Machine-learning estimates, not calculations

Calculations on Lu at a Zn site next to the Zn vacancy in wurtzite ZnO with estimated HSE06 yield a fixed-charge binding energy for Lu_Zn(+1) + v_Zn(-1) → Lu_Zn–v_Zn(0) of 0.91 eV.
Calculations on Hf substituting for Ga paired with Y replacing a Ga atom in wurtzite GaN with ML-predicted HSE06 yield a binding energy for all-neutral constituents of 0.07 eV.
With surrogate HSE06, we obtain for the K_i-O_i pair in orthorhombic Si2N2O a binding energy for K_i(+1) + O_i(-1) → K_i–O_i(0) of 1.5 eV.
With surrogate HSE06, we obtain for one O atom in an interstitial position and substitutional Y on the Hf site side by side in polar orthorhombic HfO2 a binding energy (positive if they attract) (Fermi level at mid-gap) of 0.12 eV.
Calculations on the Al_Ge-Au_Si complex in SiGe, ordered as zinc blende (the real alloy is random) with surrogate HSE06 yield a pair binding energy for a Fermi level at the valence band's top of 0.64 eV.
Calculations on In on Ga's site next to W on Ga's site in β-Ga2O3 with ML-HSE06 yield a fixed-charge binding energy for In_Ga(0) + W_Ga(+3) → In_Ga–W_Ga(+3) of -0.05 eV.
With ML-predicted HSE06, we obtain for As on La's site next to In on La's site in hexagonal La2O3 (space group P-3m1) an energy released by the reaction As_La(-2) + In_La(0) → As_La–In_La(-2) of 0.3 eV.
Calculations on Te substituting for P as a nearest neighbour of the Ga_P substitutional defect in zinc-blende InP with ML-HSE06 yield a charge-conserving binding energy for Ga_P(0) + Te_P(+1) → Ga_P–Te_P(+1) of 0.2 eV.
With ML-HSE06, we obtain for a vacant Zn site beside substitutional La on the Ga sublattice in InGaZnO4 (space group P2/m) (an ordered alloy) a binding energy (positive if they attract) (La_Ga(0) + v_Zn(0) → La_Ga–v_Zn(0)) of 0.99 eV.
With ML-estimated HSE06, we obtain for one Be atom in an interstitial position and Re occupying one B site side by side in hexagonal BN a binding energy when E_F lies at the valence band's top of -2.29 eV.
Calculations on the nearest-neighbour pair of H at an interstitial site and Ni on the C sublattice in diamond (C) with ML-estimated HSE06 yield a charge-conserving binding energy for Ni_C(-1) + H_i(0) → Ni_C–H_i(-1) of 2.45 eV.
With ML-HSE06, we obtain for a nearest-neighbor pair of a chromium atom at an interstitial site and lutetium in place of one calcium atom in alpha-CaF2 a complex binding energy for total charge +3 of -0.85 eV.
With ML-HSE06, we obtain for the nearest-neighbour pair of H at an interstitial site and La occupying one Al site in wurtzite AlN an association energy for La_Al(0) + H_i(+1) → La_Al–H_i(+1) of 0.87 eV.
Calculations on a complex of one F atom in an interstitial position and substitutional Y on the Hf site at nearest-neighbour separation in Hf0.5Zr0.5O2 in hafnia's polar orthorhombic form, with Hf and Zr in alternate (001) planes with ML-HSE06 yield a pair binding energy (Y_Hf(-1) + F_i(+1) → Y_Hf–F_i(0)) of 0.95 eV.
Calculations on the S_O-K_i complex in cubic In2O3 with ML-estimated HSE06 yield a binding energy when E_F lies at mid-gap of -0.42 eV.
With ML-estimated HSE06, we obtain for Sn on Al's site next to interstitial C in alpha-Al2O3 (space group R-3c) a binding energy (positive if they attract) (between neutral defects) of 2.04 eV.